Learned estimates of DFT results for materials that may not exist (not simulated directly)

Calculations on C15H11ClSe4 in I4/mcm with ML-r²SCAN+rVV10 yield a predicted energy gap of 1.8 eV.